# Surrogate-model predictions (not calculations)

[ML-r²SCAN+rVV10] Cs2Ca2US6 (space group C2/m): estimated band gap = 1.35 eV